Q: What does an ML model of the study of a defect (r²SCAN, against HSE06's band edges) give for Ni at an interstitial site (Ni$_{\mathrm{i}}$) in antifluorite Mg$_{2}$C (remark: further charges may be stable)?
A: The E$_{form}$ (mid-gap Fermi level, growth conditions favoring the defect) is 3.00 eV.

Task: estimate the ML-r²SCAN with HSE06 band edges result for Zn on Ga's site in Ga2GeSe [I-42d] (in the growth that favours it most) (remark: further charges may be stable).
Answer: formation energy for E$_{F}$ in the middle of the band gap 0.70 eV

Q: What does ML-r²SCAN with HSE06 band edges give for Eu on Te's site in Eu2Te2S5(TeS3)2 [P21/c] (in the growth that favours it most) (remark: further charges may be stable)?
A: The formation energy for E$_{F}$ in the middle of the band gap is 0.91 eV.

Q: What does ML-r²SCAN+rVV10 with HSE06 band edges give for a substitutional Tb impurity at the Tm site (Tb$_{\mathrm{Tm}}$) in Na$_{3}$Tm$_{2}$InSe$_{6}$ [C2/m, #12] (at the chemical potential limit most favorable to the defect) (remark: further charges may be stable)?
A: The formation energy for E$_{F}$ in the middle of the band gap is -0.08 eV.

Task: estimate the ML-r²SCAN with HSE06 band edges result for a substitutional N impurity at the Al site (N$_{\mathrm{Al}}$) in BaAl$_{2}$TeO$_{6}$ [Pc, #7] (at the chemical potential limit most favorable to the defect) (remark: further charges may be stable).
Answer: formation energy for E$_{F}$ in the middle of the band gap 4.01 eV

Q: What does ML-r²SCAN with HSE06 band edges give for H at an interstitial site (H$_{\mathrm{i}}$) in Cu$_{2}$ZnSiS$_{4}$ [I$\bar{4}$2m, #121] (at the chemical potential limit most favorable to the defect) (remark: further charges may be stable)?
A: The formation energy for E$_{F}$ in the middle of the band gap is 2.06 eV.

Task: estimate the ML-r²SCAN with HSE06 band edges result for a substitutional Mg impurity at the Al site (Mg$_{\mathrm{Al}}$) in Sr$_{3}$Al$_{3}$Si$_{2}$SbO$_{14}$ [P321, #150] (at the chemical potential limit most favorable to the defect) (remark: further charges may be stable).
Answer: formation energy for E$_{F}$ in the middle of the band gap 0.30 eV

Q: What does an ML model of the study of a defect (r²SCAN, against HSE06's band edges) give for a substitutional P impurity at the S site (P$_{\mathrm{S}}$) in Ga$_{2}$S$_{3}$ [C2/m, #12] (remark: further charges may be stable)?
A: The E$_{form}$ (mid-gap Fermi level, growth conditions favoring the defect) is 1.03 eV.

Task: estimate the ML-r²SCAN with HSE06 band edges result for Hf on Dy's site in RbDyO2 [R-3m] (in the growth that favours it most) (remark: further charges may be stable).
Answer: formation energy for E$_{F}$ in the middle of the band gap -0.72 eV

Q: What does ML-r²SCAN+rVV10 with HSE06 band edges give for C on Se's site in C2SeO4 [P42/mnm] (in the growth that favours it most) (remark: further charges may be stable)?
A: The formation energy for E$_{F}$ in the middle of the band gap is 3.55 eV.

Q: What does ML-r²SCAN+rVV10 with HSE06 band edges give for a substitutional F impurity at the Se site (F$_{\mathrm{Se}}$) in Bi$_{2}$Se$_{3}$ [R$\bar{3}$m, #166] (at the chemical potential limit most favorable to the defect) (remark: further charges may be stable)?
A: The formation energy for E$_{F}$ in the middle of the band gap is 0.50 eV.

Task: estimate the ML-r²SCAN with HSE06 band edges result for a F self-interstitial (F$_{\mathrm{i}}$) in ScF$_{3}$ [Cmcm, #63] (at the chemical potential limit most favorable to the defect) (remark: further charges may be stable).
Answer: formation energy for E$_{F}$ in the middle of the band gap 0.23 eV